## amorphous Al–Si–La–O (29.9 at.% Al, 5.8 at.% Si, 3.1 at.% La and 61.2 at.% O)
ML-r2SCAN+rVV10 results
remark: a learned potential made the glass
energy of formation ΔE$_f$: -3.24 eV per atom